Machine-learning estimates, not calculations

- BAs in F-43m, No. 216, Be diffusing interstitially, zinc-blende, q=+2: ML-predicted r2SCAN migration barrier 1.14 eV
- h-BN in P63/mmc, Ca on B's site next to P on N's site: surrogate HSE06 (remark: shallow levels aren't counted) (+3/+4) level relative to the valence band maximum 0.06 eV
- anatase TiO2, pair made of Ta replacing Ti and Ge replacing Ti (TaTi–GeTi): estimated HSE06 E_bind for neutral defects (energy cost of separating the pair) 0.02 eV
- 2H-WS2 in P63/mmc, La on W's site next to Ni on W's site: ML-predicted HSE06 (remark: shallow levels aren't counted) (-1/0) level relative to the valence band maximum 0.52 eV
- HfSiO4 in I41/amd, No. 141, Ag diffusing interstitially, zircon-type, q=+2: ML-r2SCAN migration barrier 0.28 eV
- polar orthorhombic HfO2 in Pca21, No. 29, pair made of Na replacing Hf and C replacing O (NaHf–CO): ML-HSE06 (remark: shallow levels aren't counted) (-3/-2) level relative to the valence band maximum 3.82 eV
- wurtzite AlN in P63mc, No. 186, pair made of Te replacing N and Hf replacing Al (TeN–HfAl): ML-estimated HSE06 E_bind for (Hf_Al-Te_N)^{+3} from Hf_Al^{+1} + Te_N^{+2} (energy cost of separating the pair) -0.78 eV
- alpha-quartz SiO2 in P3221, Be on Si's site next to Ge on Si's site: ML-estimated HSE06 (remark: shallow levels aren't counted) (-2/-1) level's depth below the conduction band minimum 4.74 eV
- HfZrO4 in Pc, As on Hf's site next to Sc on Hf's site, an ordered alloy: ML-estimated HSE06 E_bind for (As_Hf-Sc_Hf)^{0} from As_Hf^{+1} + Sc_Hf^{-1} (energy cost of separating the pair) 0.29 eV
- wurtzite GaN, pair made of Y replacing Ga and Ge replacing Ga (YGa–GeGa): surrogate HSE06 E_bind for (Ge_Ga-Y_Ga)^{+1} from Ge_Ga^{+1} + Y_Ga^{0} (energy cost of separating the pair) 0.06 eV
- monoclinic ZrO2 in P21/c, Cl on O's site next to Hf on Zr's site: estimated HSE06 (remark: shallow levels aren't counted) (0/+1) level's depth below the conduction band minimum 0.44 eV
- ZnSe in F-43m, No. 216, Mn diffusing interstitially, zinc-blende, q=+2: ML-predicted r2SCAN migration barrier 0.61 eV
- InP in F-43m, Sc migration by the interstitial mechanism, zinc-blende, charge +1: estimated r2SCAN migration barrier 1.2 eV
- 4H-SiC, pair made of S replacing Si and Ge replacing Si (SSi–GeSi): ML-HSE06 (remark: shallow levels aren't counted) (+1/+2) level relative to the valence band maximum 1.93 eV
- cubic GaP, pair made of Ta replacing Ga and C replacing Ga (TaGa–CGa): estimated HSE06 E_bind for (C_Ga-Ta_Ga)^{-1} from C_Ga^{-1} + Ta_Ga^{0} (energy cost of separating the pair) 0.67 eV
- C in Fd-3m, N on C's site next to interstitial F: ML-HSE06 (remark: shallow levels aren't counted) (-1/0) level relative to the valence band maximum 4.62 eV
- alpha-Al2O3 in R-3c, No. 167, pair made of a C interstitial defect and I replacing O (C_i–I_O): ML-HSE06 E_bind for (I_O-C_i)^{+1} from I_O^{+1} + C_i^{0} (energy cost of separating the pair) 0.69 eV
- beta-Si3N4 in P63/m, interstitial Be next to interstitial C: ML-HSE06 E_bind for (Be_i-C_i)^{0} from Be_i^{0} + C_i^{0} (energy cost of separating the pair) 4.06 eV
- rutile SnO2 in P42/mnm, No. 136, pair made of N replacing O and La replacing Sn (NO–LaSn): ML-estimated HSE06 E_bind for (La_Sn-N_O)^{+3} from La_Sn^{-1} + N_O^{+4} (energy cost of separating the pair) 2.25 eV
- ZB GaAs, pair made of a N interstitial defect and P replacing Ga (N_i–P_Ga): ML-predicted HSE06 E_bind for neutral defects (energy cost of separating the pair) 1.32 eV
- diamond cubic Si in Fd-3m, No. 227, pair made of a substitutional vanadium dopant and a substitutional Pt dopant: surrogate HSE06 (remark: shallow levels aren't counted) (-1/0) level relative to the valence band maximum 0.78 eV
- cubic Y2O3 in Ia-3, S on O's site next to interstitial Mn: ML-HSE06 (remark: shallow levels aren't counted) (+3/+5) level's depth below the conduction band minimum 4.76 eV
- hexagonal La2O3, pair made of Y replacing La and I replacing O (YLa–IO): surrogate HSE06 (remark: shallow levels aren't counted) (-1/+1) level's depth below the conduction band minimum 0.65 eV
- Cu2O in Pn-3m, No. 224, pair made of a K interstitial defect and Cl replacing O (K_i–Cl_O): ML-estimated HSE06 E_bind for (Cl_O-K_i)^{+2} from Cl_O^{+1} + K_i^{+1} (energy cost of separating the pair) -0.39 eV